{"formula": "monoclinic Ti₃Sb₆Cl₂O₁₄", "sg": "P2₁/c, #14", "xc": "ML-r2SCAN shifted to the HSE06 gap", "E_onset (direct absorption, α = 10/μm) [eV]": 3.8}
{"formula": "monoclinic Si₆H₁₆Cl₄N₂Sr", "sg": "P2₁/c, #14", "xc": "ML-r2SCAN+rVV10 shifted to the HSE06 gap", "E_onset (direct absorption, α = 10/μm) [eV]": 6.5}
{"formula": "orthorhombic Na₆Li₂N₂O", "sg": "Pmmm, #47", "xc": "ML-r2SCAN shifted to the HSE06 gap+SOC", "E_onset (direct absorption, α = 10/μm) [eV]": 2.8}
{"formula": "orthorhombic NaBa₂PaO₅", "sg": "Immm, #71", "xc": "ML-r2SCAN shifted to the HSE06 gap+SOC", "E_onset (direct absorption, α = 10/μm) [eV]": 5.7}